Estimated by a model fitted to DFT

Task: estimate the ML-predicted HSE06 hybrid DFT result for the Be–Mg complex (BeZn–MgZn) in wurtzite zinc(II) oxide.
Answer: binding energy (positive if they attract) (Be_Zn(+1) + Mg_Zn(0) → Be_Zn–Mg_Zn(+1)) 0 eV